| formula | symmetry | case | theory | remark | result |
|---|---|---|---|---|---|
| YRu6Sb4 | P-6m2 | - | ML-r2SCAN meta-GGA | - | Debye temperature 349 K |
| Sc2Pd2B2CN | P-4 | - | ML-r2SCAN meta-GGA | - | highest plasma frequency 4.33 eV |
| tetragonal barium palladium arsenide BaPd6As2 | P4/mmm, tetragonal | - | ML-r2SCAN meta-GGA | - | interband ε2 (0.75 eV) 39.4 |
| monoclinic Y10Si2Te12As2S3 | P2_1, monoclinic | nitrogen incorporated on the tellurium sublattice (NTe), under the most favorable growth conditions for the defect | ML-r2SCAN with HSE06 band edges | further charges may be stable | formation energy with Fermi level at valence band top (charge 0) 2.93 eV |
| cubic Ti5Zn4Co2Ni2Sn2 | F-43m, cubic | - | ML-r2SCAN meta-GGA | - | absorption of a small sphere in water (700 to 1350 nm) 3.68 μm²/μm³ |
| rhombohedral radium palladium fluoride RaPdF6 | R-3m, rhombohedral | - | ML-r2SCAN meta-GGA | - | elastic constant (C11) 83 GPa |
| orthorhombic gallium niobate | Pnc2, orthorhombic | - | ML-r2SCAN meta-GGA | - | elastic constant (C12) 177 GPa |
| hexagonal La-Ga compound LaGa5 | P6/mmm, hexagonal | - | ML-r2SCAN meta-GGA | - | interband ε2 (3 eV) 14.4 |
| orthorhombic La3SiPd2 | Cmm2, orthorhombic | - | ML-r2SCAN meta-GGA | - | interband ε2 (1.5 eV) 23.3 |
| cubic Ti-Ta-W-Sn compound TiTaWSn | F-43m, cubic | - | ML-r2SCAN meta-GGA | - | rms Fermi velocity 3.58 ×10⁵ m/s |
| orthorhombic sodium zinc tin selenide Na2ZnSn2Se6 | Fdd2, orthorhombic | - | ML-r2SCAN and r2SCAN+rVV10 | - | ionic permittivity 4.12 |
| trigonal SiO2(10-10) grown on hexagonal LaSeF(0001) | - | - | ML-r2SCAN+rVV10 | - | interface dipole 2.30 eV |
| rhombohedral CdAs2O4 | R-3m, rhombohedral | - | ML-r2SCAN+rVV10 | - | vibrational free energy (100 K) 56.6 meV/atom |
| monoclinic Rb2BaGeTe4 | P2_1/c, monoclinic | - | ML-r2SCAN+rVV10 | - | Young's modulus 19.4 GPa |
| monoclinic zirconium nickel silicide ZrNiSi2 | P2_1/m, monoclinic | - | ML-r2SCAN meta-GGA | - | lowest plasma frequency 2.24 eV |
| rhombohedral BaLaSbTe | R3m, rhombohedral | magnesium incorporated on the lanthanum sublattice (MgLa), under the most favorable growth conditions for the defect | ML-r2SCAN+rVV10 with HSE06 band edges | further charges may be stable | formation energy with Fermi level at valence band top (charge 0) 1.53 eV |
| tetragonal Pd-Au compound Pd2Au3 | I4/mmm, tetragonal | - | ML-r2SCAN meta-GGA | - | interband ε2 (2 eV) 15.0 |
| BeCd2Te3 | Cmc21 | Te on Cd's site, in the growth that favours it most | ML-r2SCAN+rVV10 with HSE06 band edges | further charges may be stable | formation energy with Fermi level at valence band top (charge -1) 2.89 eV |
| tetragonal hafnium nickel silicide Hf4NiSi | I422, tetragonal | - | ML-r2SCAN meta-GGA | - | interband ε2 (2 eV) 15.8 |
| monoclinic P14H12Cl2Te2 | C2/c, monoclinic | - | ML-HSE06 hybrid DFT | - | predicted least direct gap 2.85 eV |
| Ca3In2Te3As6 | P-1 | - | ML-r2SCAN+rVV10 shifted to the HSE06 gap | - | refractive index at long wavelengths 3.54 |
| tetragonal strontium lanthanum zirconium antimonide SrLa2Zr2Sb3 | P4/mmm, tetragonal | - | ML-r2SCAN+rVV10 | - | reflectance (633 nm) 37.3 % |
| monoclinic strontium pyrovanadate | C2/m, monoclinic | (110) surface plane, from the bulk band edges | ML-r2SCAN meta-GGA | - | electron affinity 2.69 eV |
| orthorhombic cesium lanthanum fluoride Cs2LaF5 | Pnma, orthorhombic | - | ML-r2SCAN meta-GGA | - | hole mass (along c) 22.4 m_e |